# Values estimated by a neural network for possibly hypothetical materials (not calculations)

amorphous Y67B21Zr12 oxide
functional: ML-r2SCAN+rVV10
remark: a learned potential made the glass
modulus of elasticity in tension: 110 GPa

Ag2Nb2(As2O7)3 (P63/m)
functional: ML-r²SCAN
electron effective mass: 1.13 m_e

amorphous Mg66B22Ca12 oxynitride with 13% N
functional: ML-r²SCAN
remark: a learned potential made the glass
static relative permittivity ε_r: 9.7

VAu2 contact to zinc oxide (10-10)
functional: ML-r²SCAN
specific interface energy γ_i: 0.43 J m-2

PtCuAgF6 (#102), Ni_Ag defect, in the growth that favours it most
functional: ML-r2SCAN with HSE06 band edges
remark: further charges may be stable
defect formation energy E^f for a mid-gap Fermi level: 0.57 eV

monolayer TiS3 on ZrC(100)
functional: ML-r2SCAN+rVV10 with HSE06 band edges
remark: this method failed a lab check
electron Schottky barrier: 0.17 eV

PbIn2 (#164), (0001) face
functional: ML-r²SCAN
r2SCAN-calculated adsorption energy E_ads for NH3: -0.36 eV

strontium(111) deposited on magnesium titanate (0001)
functional: ML-r2SCAN+rVV10 with HSE06 band edges
electron Schottky barrier: 0.51 eV

copper contact to AlGaSb2(001)
functional: ML-r²SCAN
specific interface energy γ_i: 0.88 J m-2

Cu4GaAl2BP4S20 (#1)
functional: ML-r²SCAN
electron effective mass: 3.9 m_e

cesium hexafluorogermanate (110) [Fm-3m]/Ti2Se(100) [Pnnm]
functional: ML-r2SCAN+rVV10
remark: this method failed a lab check
work of separation W_sep: 1.03 J m-2

CsNdSe2 (P63/mmc), (10-11) surface
functional: an ML model of the study of adsorption in HSE06 (starting from r2SCAN's structures)
sulfur adsorption energy calculated with the HSE06 hybrid functional: -0.20 eV

1L-TiS3 in contact with platinum ditelluride
functional: ML-r2SCAN+rVV10
work per unit area to rigidly separate the interface: 0.34 J m-2

iridium(001) deposited on lanthanum gallate (100)
functional: ML-r2SCAN+rVV10
remark: this method failed a lab check
work of separation W_sep: 2.01 J m-2

Cr3Ga on ZnO(0001)
functional: ML-r²SCAN
specific interface energy γ_i: 1.49 J m-2

a-Ga17Ge22Se61
functional: ML-r2SCAN with HSE06's shift
remark: a learned potential made the glass; this method failed a lab check
estimated Tauc bandgap E_g: 1.52 eV